At the ML-r2SCAN level, the (100) surface of MnZn4Si3 in Amm2 shows a r²SCAN ΔE_ads(F) of -1.09 eV.

According to an ML model of the study of adsorption in HSE06 (starting from r2SCAN's structures), the (310) surface of Ca2Ni3O8 in C2/m has an OH adsorption energy (HSE06) of 0.13 eV.

According to ML-r2SCAN, the (10-11) surface of Y3Ni2 in R-3 has a ΔE_ads(CO) at the r²SCAN level of -2.95 eV.

At the ML-RPBE level, the (011) facet of Na3La2Ni6Pt4 in Immm shows a RPBE ΔE_ads(*N) of -0.28 eV.

According to an ML model of the study of adsorption in HSE06 (starting from r2SCAN's structures), the (100) facet of NaScS2 in P21/c has an OH adsorption energy (HSE06) of 1.23 eV.

According to ML-RPBE, the (0001) surface of ZnGa4Sb4Te in R3m has a RPBE ΔE_ads(*H) of 0.72 eV.

According to ML-r2SCAN, the (001) facet of Ba2Sr2IrAu5 in P4/nmm has a r²SCAN ΔE_ads(H) of -0.19 eV.

According to ML-RPBE, the (001) facet of YRh2Hg in Pmma has a RPBE ΔE_ads(*H) of -0.09 eV.

At the ML-r2SCAN level, the (021) facet of YRhMg2 in Cmcm shows a r²SCAN ΔE_ads(H) of -0.72 eV.

According to ML-r2SCAN, the (10-1) surface of Mn5Ni10Ir2Pd3 in P2/m has a ΔE_ads(NH2) at the r²SCAN level of -0.65 eV.

According to ML-RPBE, the (10-10) surface of SnTe2In in P3m1 has a RPBE ΔE_ads(*N) of 1.70 eV.

According to ML-RPBE, the (110) facet of V2MoFe in Fm-3m has a RPBE ΔE_ads(*H) of -0.73 eV.

At the ML-r2SCAN level, the (110) facet of Mg4Pd4P3 in C2/c shows a ΔE_ads(OH) at the r²SCAN level of -1.48 eV.

According to ML-r2SCAN, the (10-10) facet of Zr3Nb2Ge3 in P63/mcm has a ΔE_ads(COOH) at the r²SCAN level of -2.73 eV.

At the ML-RPBE level, the (101) facet of YNiAl in Pnma shows a *CO adsorption energy ΔE from RPBE of -1.78 eV.

According to ML-RPBE, the (010) facet of AcCo2Si2 in P21/c has a *CO adsorption energy ΔE from RPBE of -1.82 eV.

At the ML-r2SCAN level, the (011) surface of FeNiB2 in Pmma shows a r²SCAN ΔE_ads(O) of -0.82 eV.

According to ML-RPBE, the (102) facet of MnO2 in Pnma has a RPBE ΔE_ads(*N) of 1.64 eV.

At the ML-r2SCAN level, the (110) surface of Zn32OTe31 in P-43m shows a r²SCAN ΔE_ads(H) of 0.51 eV.

According to ML-BEEF-vdW, on RPBE's structures, the (001) facet of TiWCu in P4/nmm has an energy of adsorption E_ad of hydrogen at the BEEF-vdW level of -0.64 eV.

According to an ML model of the study of adsorption in HSE06 (starting from r2SCAN's structures), the (110) facet of Pt12AuIn3 in P4/mmm has a hybrid-DFT (HSE06) adsorption energy for *Cl of -0.78 eV.

At the ML-RPBE level, the (10-13) facet of Ti4SiN3 in P-3m1 shows a RPBE ΔE_ads(*H) of -0.56 eV.

At the ML-r2SCAN level, the (031) facet of K6La3AlBC2O4 in Amm2 shows a r²SCAN ΔE_ads(S) of -2.67 eV.

According to ML-RPBE, the (110) facet of GeSb2O6 in P42/mnm has a RPBE ΔE_ads(*O) of 2.28 eV.